# Values estimated by a neural network for possibly hypothetical materials (not calculations)

Within ML-r2SCAN with HSE06 band edges, a NiSb contact on AlGaAs₂(110) (remark: this method failed a lab check) is found to have a Schottky barrier to the conduction band of 0.98 eV. Ca₂Hf₇O₁₆ (space group R-3, no. 148) was studied in ML-DFT-r2SCAN, where its Tr(κL)/3 of the isotopically pure material at room temperature (BTE, r2SCAN functional) equals 4.7 W/m·K. Within ML-DFT-HSE06, Li3RhH6 (space group C2/c) is found to have an estimated electronic band gap of 3.79 eV. Zr₄MnFe₃ (space group P4/mmm, no. 123) was studied in ML-DFT-r2SCAN, where its free-carrier plasma frequency equals 3.75 eV. a-Si₀.₆₃Al₀.₂₅Ti₀.₀₆Y₀.₀₆O₁.₀₆₁N₀.₅₂₃ was studied in an ML model of a learned potential, where its density equals 2.90 g/cm3. Within ML-r2SCAN+rVV10 with HSE06 band edges, a Pd(111)/C(111) (diamond structure) stack is found to have a Schottky barrier to the conduction band of 3.90 eV. Ag₂BiNbO₆ (space group R3, no. 146) (T = 300 K) was studied in ML-DFT-r2SCAN, where its lattice thermal conductivity κl in the absence of isotopic disorder equals 1.25 W/m·K. Within ML-DFT-r2SCAN, amorphous 75P₂O₅-25Sc₂O₃ (mol%) (remark: a learned potential made the glass) is found to have an εs of 6.31. Within ML-DFT-r2SCAN, the a-Al₂O₃/PdV interface, with 7 interfacial O atoms per nm² (remark: a learned potential made the glass) is found to have a work of separation W_sep without relaxation of 2.07 J m⁻². Within ML-HSE06 + SOC, Hg0.6875Cd0.3125Te/Zn0.1875Mg0.8125Te on CdTe(001) (remark: this method failed a lab check) is found to have a valence band step from Zn₀.₁₈₇₅Mg₀.₈₁₂₅Te to Hg₀.₆₈₇₅Cd₀.₃₁₂₅Te of 0.82 eV. Within ML-DFT-r2SCAN, Bi in the Ti matrix (T = 750 K) is found to have a free energy change per solute atom on segregation from the bulk to grain boundaries of -0.38 eV. a Hg₀.₆₂₅Zn₀.₃₁₂₅Mg₀.₀₆₂₅Te/MgTe heterostructure on a (110) MgTe substrate was studied in ML-HSE06 + SOC (remark: this method failed a lab check), where its valence band step from MgTe to Hg₀.₆₂₅Zn₀.₃₁₂₅Mg₀.₀₆₂₅Te equals 1.02 eV. Within ML-DFT-r2SCAN, Gd₂ThS₅ (space group Pnma, no. 62) is found to have a hole eff. mass of 0.91 m_e. amorphous SiO2/HfO2 with an oxide layer of 75% Y and 25% Tc was studied in ML-DFT-r2SCAN (remark: a learned potential made the glass; this method failed a lab check; the HfO2 is largely crystalline), where its Vth change equals -0.362 V. LuMg7Ni8 (space group Pm-3m) was studied in ML-DFT-r2SCAN, where its formation enthalpy equals -0.15 eV atom⁻¹. Within ML-HSE06 + SOC, a Ge₀.₆₂₅Si₀.₃₇₅/Ge₀.₅₆₂₅Si₀.₄₃₇₅ heterostructure on a (001) Zn₀.₆₂₅Cd₀.₃₇₅Se substrate (remark: this method failed a lab check) is found to have a valence band step from Si₀.₄₃₇₅Ge₀.₅₆₂₅ to Si₀.₃₇₅Ge₀.₆₂₅ of 0.04 eV.